Task: estimate the ML-r²SCAN+rVV10 result for Ni7PdSe32Zn24 [Cm].
Answer: predicted band gap 0.1 eV

Q: What does ML-r²SCAN+rVV10 give for CaThI6 [P-31c]?
A: The predicted band gap is 3.1 eV.

Q: What does ML-DFT (PBEsol) give for AuPt2Sb2Sc3Si [Imm2]?
A: The predicted band gap is 0.3 eV.

Q: What does ML-r2SCAN meta-GGA give for CCo48Si23 [Pm]?
A: The predicted band gap is 0.0 eV.